Machine-learning estimates for real and hypothetical materials:

GaTi₂Zn₃ (100) (space group Fd3̄m) by ML-RPBE => C adsorption energy (RPBE) 1.16 eV